Properties predicted by machine learning (not simulated directly)

Calculations on the InAlN (In content 31.25%)–InGaN (In content 37.5%) heterointerface, strained to In0.3125Al0.6875N (0001) with ML-HSE06+SOC (remark: this method failed a lab check) yield a valence band offset Ev(In0.3125Al0.6875N) − Ev(In0.375Ga0.625N) of -0.38 eV.
Calculations on the Dy-Nb compound Dy15Nb (space group P-6m2, #187) with ML-r2SCAN meta-GGA yield a plasma energy ħω_p of 1.97 eV.
Calculations on C16H12V2O2 (space group P21/m) with ML-r²SCAN+rVV10 yield an estimated band-gap energy of 1.70 eV.
Calculations on Zr as a dilute alloying solute in Al with ML-r2SCAN meta-GGA yield an enthalpy of dissolution of the solute from its elemental form of -1.31 eV.
With ML-r2SCAN meta-GGA, we obtain for V11Fe7Si18Ge(11-26) surface (space group R-3m, #166) a WF of 4.53 eV.
Calculations on a (110) slab of NbCr10GaO28 (niobium chromium gallium oxide) (space group I4_1md, #109) with an ML model of the study of adsorption in HSE06+D4 (starting from r²SCAN's structures) yield an energy of adsorption of hydrogen from D4-corrected HSE06 of -1.60 eV.
Calculations on a (131) slab of Ti-Fe-Co compound Ti6Fe5Co (space group Cmmm, #65) with ML-r2SCAN meta-GGA yield a WF of 4.39 eV.
Calculations on a PtGe2 contact on diamond(111) with ML-r2SCAN meta-GGA yield an interfacial energy γ of 3.51 J/m^2.
Calculations on the ML arsenene/Au(111) interface with ML-r²SCAN+rVV10 yield a rigid work of separation of 0.85 J/m^2.
Calculations on ordered Hf1.5Zr4.5Co6AgPt7 (space group Amm2, #38) with ML-r2SCAN meta-GGA yield an enthalpy of formation of -0.70 eV per atom.
Calculations on P-3m1 HfS2(0001) on P63mc AlN(10-10) with ML-r²SCAN+rVV10 (remark: this method failed a lab check) yield an ideal work of separation of 0.51 J/m^2.
Calculations on amorphous Zr43Hf37Mg20 oxynitride with 65% N with ML-r²SCAN+rVV10 (remark: a learned potential made the glass) yield a Young's modulus E of 150 GPa.